{"formula": "ScTi4Cu5", "sg": "P-1", "xc": "ML-r²SCAN", "resistivity–mean free path product (ρλ) [×10⁻¹⁶ Ω m²]": 21}
{"formula": "73.9Ga2O3-26.1HfO2 glass (mol%)", "xc": "ML-r2SCAN+rVV10", "remark": "a learned potential made the glass", "mean bond length [Å]": 1.93}
{"formula": "NiAl(110) on top of rock salt-type LiF(110)", "xc": "ML-r2SCAN+rVV10", "remark": "this method failed a lab check", "work of adhesion (limited to the metal's work of cohesion) [J m⁻²]": 0.6}
{"formula": "hexagonal Ti2GaC", "sg": "P6_3/mmc", "xc": "ML-r²SCAN", "total solar absorptance of an opaque surface [%]": 48}
{"formula": "trigonal Tb2CdGe4O12", "sg": "P3", "xc": "ML-r2SCAN and HSE06", "ionic dielectric constant": 8}
{"formula": "tetragonal YFeRuGe2", "sg": "I-4m2", "xc": "ML-r²SCAN", "lowest Drude plasma frequency [eV]": 2.3}
{"formula": "rhombohedral Mg4RuO6", "sg": "R-3c", "xc": "ML-r²SCAN", "estimated ∂E_g/∂(ln V) [eV]": 0.7}
{"formula": "trigonal Y3Mg2Zr10Rh13", "sg": "P3", "xc": "ML-r²SCAN", "imaginary dielectric function ε_2 (interband only) at 1.25 eV": 28}